Surrogate-model predictions

| Formula | Space group | Case | Functional | Remark | Result |
|---|---|---|---|---|---|
| diamond cubic Si | Fd-3m | vanadium (V, which isn't a vacancy) on Si's site next to vanadium (V, which isn't a vacancy) on Si's site | estimated HSE | shallow levels aren't counted | trap depth Ec − Et (+/0) 0.99 eV |
| bixbyite diindium trioxide | Ia-3, no. 206 | Cᵢ–Vac_In complex | ML-HSE | shallow levels aren't counted | trap depth Ec − Et (+/−) 0.39 eV |
| fluorite calcium difluoride | - | Liᵢ–Vac_Ca complex | estimated HSE | shallow levels aren't counted | trap depth Ec − Et (+/0) 8.26 eV |
| tetragonal strontium titanium trioxide | I4/mcm, no. 140 | Coᵢ–Nb_Ti complex | estimated HSE | shallow levels aren't counted | trap depth Ec − Et (3+/2+) 1.39 eV |
| InGaZnO4 | P2/m | Y on Ga's site next to interstitial Co, an ordered alloy | ML-HSE | shallow levels aren't counted | trap depth Ec − Et (3+/2+) 2.66 eV |
| w-aluminium nitride | - | W_Al–As_N complex | ML-predicted HSE | shallow levels aren't counted | trap depth Ec − Et (2+/+) 3.12 eV |
| diamond (carbon) | - | Fᵢ–S_C complex | ML-HSE | shallow levels aren't counted | trap depth Ec − Et (+/0) 1.92 eV |
| zinc telluride (ZnTe) | F-43m, no. 216 | Niᵢ–Ge_Zn complex | estimated HSE | shallow levels aren't counted | trap depth Ec − Et (2+/0) 1.47 eV |